These calculated values have been blurred a little, so none is exact

At the approximate HSE06 level, the Ge-Mg pair (Ge(Ga)–Mg(Ga)) in GaN shows an association energy (Ge(Ga)^{•} + Mg(Ga)′ -> (Ge(Ga)-Mg(Ga))^{×}, > 0 is attractive) of 0.41 eV.

According to approximate HSE06, interstitial vanadium diffusion in diamond-cubic C (net charge 0, unpaired electrons: 1) has an E_mig for 3D diffusion of 2.29 eV.

According to approximate HSE06, the Ca-Si pair (Ca(Hf)–Si(Hf)) in monoclinic HfO2 (remark: the host may rearrange around Ca_Hf–Si_Hf(0); the host may rearrange around Ca_Hf(0)) has an association energy (Ca(Hf)^{×} + Si(Hf)^{×} -> (Ca(Hf)-Si(Hf))^{×}, > 0 is attractive) of 1.06 eV.

According to approximate HSE06, the Ca-N pair (Ca(Zr)–N(O)) in monoclinic O2Zr (remark: the host may rearrange around Ca_Zr(0); the host may rearrange around N_O(+3)) has an association energy (Ca(Zr)^{×} + N(O)^{•••} -> (Ca(Zr)-N(O))^{•••}, > 0 is attractive) of 2.48 eV.

At the approximate HSE06 level, the C-O pair (C(N)–O(N)) in sinoite (N2OSi2) (remark: C_N–O_N(0) has rearranged away from the named sites) shows an association energy (neutral pair from neutral constituents, > 0 is attractive) of 3.02 eV.

At the approximate r2SCAN level, diffusion of Ge-site W via Ge vacancies in rutile GeO2 (doubly negative) shows a [0 0 1] migration barrier of 5.04 eV.

According to approximate HSE06, the Cl-H pair (Cl(S)–H(i)) in zincblende SZn (remark: Cl_S–H_i(+2) is lower with its parts further apart) has an association energy (Cl(S)^{•} + H(i)^{•} -> (Cl(S)-H(i))^{••}, > 0 is attractive) of -0.48 eV.

According to approximate HSE06, the Al-N pair (Al(Ti)–N(O)) in anatase O2Ti in I41/amd (remark: the host may rearrange around Al_Ti–N_O(0)) has an association energy (neutral pair from neutral constituents, > 0 is attractive) of 1.11 eV.

At the approximate HSE06 level, the Mg-C pair (Mg(Si)–C(i)) in 4H-CSi (remark: Mg_Si–C_i can rearrange into a lower defect) shows an association energy (Mg(Si)′ + C(i)^{•} -> (Mg(Si)-C(i))^{×}, > 0 is attractive) of 2.62 eV.

At the approximate HSE06 level, Si on Al's site next to a vacancy of La in rhombohedral LaAlO3 in R-3c (remark: the host may rearrange around Si_Al–v_La(+2); a lower state of Si_Al–v_La(+2) may be missing) shows an association energy (Si(Al)^{•} + V(La)^{•} -> (Si(Al)-V(La))^{••}, > 0 is attractive) of -0.01 eV.

According to approximate HSE06, Mg on Sc's site next to N on O's site in cubic Sc2O3 in Ia-3 (remark: Mg_Sc–N_O(+4) can rearrange into a lower defect; the host may rearrange around Mg_Sc–N_O(+4); the host may rearrange around Mg_Sc(+1)) has an association energy (Fermi level at the host's own trapped hole's level, > 0 is attractive) of 1.43 eV.

According to approximate HSE06, Cl on O's site next to a vacancy of Al in alpha-Al2O3 in R-3c (remark: Cl_O–v_Al(+3) can rearrange into a lower defect; Cl_O–v_Al(+2) can rearrange into a lower defect; Cl_O–v_Al can rearrange into a lower defect) has a (2+/3+) charge transition level above the VBM of 0.21 eV.

At the approximate HSE06 level, the H-H pair (H(i)–H(i)) in SeZn shows an association energy (H(i)^{•} + H(i)^{•} -> (H(i)-H(i))^{••}, > 0 is attractive) of -0.07 eV.

At the approximate HSE06 level, the In-In pair (In(Ge)–In(Ge)) in Ge shows an association energy (neutral pair from neutral constituents, > 0 is attractive) of -0.25 eV.

According to approximate HSE06, P on Se's site next to a vacancy of W in 2H-WSe2 in P63/mmc (remark: P_Se–v_W(0) can rearrange into a lower defect; P_Se–v_W can rearrange into a lower defect) has a (1−/0) charge transition level above the VBM of 0.1 eV.

At the approximate HSE06 level, interstitial Mn (Mn(i)) diffusion in TeZn (singly positive, unpaired electrons: 4) shows an E_mig for 3D diffusion of 0.64 eV.

At the approximate HSE06 level, interstitial Ni (Ni(i)) diffusion in AlN (doubly positive, unpaired electrons: 2) shows a migration barrier in the (0 0 1) plane of 2.24 eV.

At the approximate HSE06 level, a magnesium divacancy (V(Mg)–V(Mg)) in MgO (remark: v_Mg–v_Mg(-4) may not be converged) shows a (4−/3−) charge transition level above the VBM of 2.34 eV.

At the approximate HSE06 level, the Sr-Ta pair (Sr(Hf)–Ta(Hf)) in ordered Hf0.5Zr0.5O2 in Pc (compositionally ordered alloy) (remark: the host may rearrange around Sr_Hf–Ta_Hf(+2); the host may rearrange around Sr_Hf(+1)) shows an association energy (Sr(Hf)^{•} + Ta(Hf)^{•} -> (Sr(Hf)-Ta(Hf))^{••}, > 0 is attractive) of 0.37 eV.

According to approximate HSE06, In on Ga's site next to N on O's site in β-Ga2O3 in C2/m (remark: In_Ga–N_O(+5) can rearrange into a lower defect; the host may rearrange around In_Ga–N_O(+5); In_Ga–N_O(+5) may not be converged) has an association energy (In(Ga)^{×} + N(O)^{••••} + h⁺ -> (In(Ga)-N(O))^{•••••}, > 0 is attractive) of -1.56 eV.

At the approximate HSE06 level, N on B's site next to Si on B's site in h-BN in P63/mmc (remark: the host may rearrange around N_B–Si_B(0)) shows an association energy (N(B)^{×} + Si(B)^{×} -> (N(B)-Si(B))^{×}, > 0 is attractive) of 0.86 eV.

According to approximate HSE06, N migration by the vacancy mechanism in LiTaO3 in R3c (rhombohedral, on O's site, paired with a vacancy of O, charge +1) has a migration barrier in the (0 0 1) plane of 1.92 eV.

According to approximate r2SCAN, interstitial N (N(i)) diffusion in InP (net charge 0, unpaired electrons: 1) (remark: In r2SCAN, at the highest saddle, a mostly filled level lies 0.20 eV above the host's conduction edge, so with that method's gap the defect may not hold this charge there) has an E_mig for 3D diffusion of 1.25 eV.

According to approximate r2SCAN, Cr migration by the interstitial mechanism in YOF in R-3m (rhombohedral, charge +3, unpaired electrons: 3) (remark: r2SCAN's barrier changed by +0.56 eV from the smaller supercell to the larger, so it may not be converged in the cell's size; In r2SCAN the search met a form with two or more host atoms on other elements' sites, 2.6 eV under the path's top) has a migration barrier in the (0 0 1) plane of 3.37 eV.

According to approximate HSE06, the Ag-N pair (Ag(Zn)–N(O)) in OZn has an association energy (Ag(Zn)^{×} + N(O)^{×} -> (Ag(Zn)-N(O))^{×}, > 0 is attractive) of 1.04 eV.

At the approximate HSE06 level, the S-Se pair (S(As)–Se(As)) in AsGa (remark: the host may rearrange around S_As–Se_As(0)) shows an association energy (neutral pair from neutral constituents, > 0 is attractive) of -0.01 eV.

At the approximate HSE06 level, the Ga-S pair (Ga(Si)–S(Si)) in Si shows an association energy (Ga(Si)′ + S(Si)^{••} -> (Ga(Si)-S(Si))^{•}, > 0 is attractive) of 1.43 eV.

At the approximate HSE06 level, O vacancy in bixbyite In2O3 in Ia-3 shows a (1+/2+) charge transition level above the VBM of 2.6 eV.

At the approximate HSE06 level, the F-Li pair (F(O)–Li(Zn)) in GaInO4Zn in P2/m (compositionally ordered alloy) shows an association energy (neutral pair from neutral constituents, > 0 is attractive) of 2.85 eV.

At the approximate HSE06 level, the vacancy-H pair (V(Si)–H(i)) in low quartz (O2Si) (remark: v_Si–H_i(-1) may not be converged) shows a (1−/0) charge transition level above the VBM of 3.27 eV.

At the approximate HSE06 level, B on Si's site next to P on Si's site in HfSiO4 in I41/amd shows an association energy (B(Si)′ + P(Si)^{•} -> (B(Si)-P(Si))^{×}, > 0 is attractive) of -0.02 eV.

According to approximate HSE06, the O-vacancy pair (O(S)–V(S)) in 2H-MoS2 in P63/mmc has an association energy (neutral pair from neutral constituents, > 0 is attractive) of 0.32 eV.